Machine-learning estimates, not calculations

formula  functional  remark  result
R-3m RbYS2(0001) on R3m InSe(0001)  surrogate r2SCAN+rVV10  -  work of separation per unit area 0.2 J/m^2
molybdenum dioxide (010) [P21/c]/potassium arsenide (0001) [P63/mmc]  surrogate r2SCAN+rVV10  this method failed a lab check: work of separation  work of separation per unit area 1.1 J/m^2
cobalt(10-10) [P63/mmc]/tungsten mononitride (10-10) [P-6m2]  surrogate r2SCAN+rVV10  -  work of separation per unit area 2.7 J/m^2
zirconium nitride (100) [Fm-3m]/Ta2GaC(0001) [P63/mmc]  surrogate r2SCAN+rVV10  -  work of separation per unit area 2.8 J/m^2
titanium aluminide (101) [P4/mmm]/zirconium carbide (100) [Fm-3m]  surrogate r2SCAN+rVV10  -  work of separation per unit area 2.5 J/m^2
nickel disilicide (111) [Fm-3m]/barium zinc fluoride (010) [Cmc21]  surrogate r2SCAN+rVV10  this method failed a lab check: work of separation  work of separation per unit area 0.4 J/m^2
NbIr3(100) [Pm-3m]/Ag2BaS2(0001) [P-3m1]  surrogate r2SCAN+rVV10  this method failed a lab check: work of separation  work of separation per unit area 2 J/m^2
Fm-3m TiC(100) on Fddd RuGa2(111)  surrogate r2SCAN+rVV10  this method failed a lab check: work of separation  work of separation per unit area 2 J/m^2
TaIr3(111) [Pm-3m]/magnesium(10-10) [P63/mmc]  surrogate r2SCAN+rVV10  -  work of separation per unit area 3.1 J/m^2
Fm-3m CdF2(111) on Pnnm Bi2O2S(110)  surrogate r2SCAN+rVV10  -  work of separation per unit area 0.4 J/m^2
P-62m Pt2Ge(10-10) on Im-3m Nb(100)  surrogate r2SCAN+rVV10  -  work of separation per unit area 4.8 J/m^2
ruthenium diboride (001) [Pmmn]/Na3OCl(100) [Pm-3m]  surrogate r2SCAN+rVV10  this method failed a lab check: work of separation  work of separation per unit area 1.8 J/m^2
SrAgP(10-10) [P63/mmc]/magnesium oxide (100) [Fm-3m]  surrogate r2SCAN+rVV10  -  work of separation per unit area 0.5 J/m^2
dicalcium silicate (110) [Pnma]/Te3SeO8(001) [P-1]  surrogate r2SCAN+rVV10  -  work of separation per unit area 0.7 J/m^2
Hf3Si2(110) [P4/mbm]/ScPtSb(110) [F-43m]  surrogate r2SCAN+rVV10  this method failed a lab check: work of separation  work of separation per unit area 3 J/m^2
strontium metaniobate (010) [P21/c]/copper gallium diselenide (110) [I-42d]  surrogate r2SCAN+rVV10  -  work of separation per unit area 0.5 J/m^2
P4/mmm CoPt(100) on P6/mmm NbAu2(10-11)  surrogate r2SCAN+rVV10  -  work of separation per unit area 4.2 J/m^2
barium trisulfide (001) [P-421m]/Ag2BaSnS4(001) [I222]  surrogate r2SCAN+rVV10  -  work of separation per unit area 0.7 J/m^2
osmium(0001) [P63/mmc]/bismuth oxytelluride (112) [I4/mmm]  surrogate r2SCAN+rVV10  this method failed a lab check: work of separation  work of separation per unit area 1.9 J/m^2
copper gallium diselenide (101) [I-42d]/copper aluminum oxide (01-12) [R-3m]  surrogate r2SCAN+rVV10  -  work of separation per unit area 0.8 J/m^2
Fm-3m Co2FeGa(100) on Pnnm OsAs2(010)  surrogate r2SCAN+rVV10  this method failed a lab check: work of separation  work of separation per unit area 2.8 J/m^2
TbMg(111) [Pm-3m]/beryllium(0001) [P63/mmc]  surrogate r2SCAN+rVV10  -  work of separation per unit area 2.3 J/m^2
Zr5Te4(110) [I4/m]/La2BiO2(101) [I4/mmm]  surrogate r2SCAN+rVV10  -  work of separation per unit area 1 J/m^2
GST124(0001) [R-3m]/calcium fluoride (110) [Fm-3m]  surrogate r2SCAN+rVV10  -  work of separation per unit area 0.3 J/m^2
Zr3O(0001) [R-3c]/sodium bromide (100) [Fm-3m]  surrogate r2SCAN+rVV10  this method failed a lab check: work of separation  work of separation per unit area 0.5 J/m^2
trititanium aluminide (20-21) [P63/mmc]/lithium sulfide (110) [Fm-3m]  surrogate r2SCAN+rVV10  this method failed a lab check: work of separation  work of separation per unit area 1.3 J/m^2
lead iodide (0001) [P63mc]/sodium chloride (110) [Fm-3m]  surrogate r2SCAN+rVV10  -  work of separation per unit area 0.2 J/m^2
Pnma Ni2Si(100) on P3221 SiO2(10-11)  surrogate r2SCAN+rVV10  this method failed a lab check: work of separation  work of separation per unit area 2 J/m^2
ErNiSb(110) [F-43m]/zinc orthostannate (100) [Imma] [spinel (110)]  surrogate r2SCAN+rVV10  -  work of separation per unit area 2.4 J/m^2
YGe(001) [Cmcm]/iron diphosphide (010) [Pnnm]  surrogate r2SCAN+rVV10  this method failed a lab check: work of separation  work of separation per unit area 1.8 J/m^2
Ir3Ge7(110) [Im-3m]/LuPd(110) [Pm-3m]  surrogate r2SCAN+rVV10  -  work of separation per unit area 3 J/m^2
aluminum(001) on a zinc aluminate (001) substrate  surrogate r2SCAN+rVV10  this method failed a lab check: a work of adhesion's change between two substrates  interface separation energy 1.3 J/m^2